Learned estimates of DFT results for materials that may not exist (not calculations).

We ran ML-r2SCAN on La15.5Zr11.8Al7.7Nb1.8O63.1 glass (remark: a learned potential made the glass) and found that its static dielectric constant is 21.5.
When a-Zn0.37La0.32Ta0.31O1.625 is calculated with ML-r2SCAN (remark: a learned potential made the glass), the static dielectric constant is 20.1.
We ran ML-HSE06 on a-AlSiYOxNy (Al:Si:Y = 37:32:31, O:N = 80:20) (remark: a learned potential made the glass) and found that its predicted gap with tail states is 4.49 eV.
We ran ML-r²SCAN+rVV10 with HSE06 band edges on the Rh(100)–1L-HfS2 interface (remark: this method failed a lab check) and found that its electron injection barrier is 0.60 eV.
We ran ML-HSE06 on Sm15Cr8SbO48 (Cm) (remark: 4f levels left out) and found that its predicted energy band gap is 2.33 eV.
When SrPb(O2)2 (C2/m) is calculated with ML-HSE06, the predicted energy band gap is 2.40 eV.
We ran ML-r2SCAN on NbAu2 on top of ZnO(10-10) and found that its areal energy density of the interface is 0.50 J/m2.
When C14H8N2S4 (Pc) is calculated with ML-r²SCAN+rVV10, the CBM effective mass is 4.7 m_0.